formula & symmetry & case & theory & heat of solution from its element [eV] \\
\hline
C & P6₃/mmc & oxygen dissolved at low concentration & ML-DFT (r2SCAN) & 3.67 \\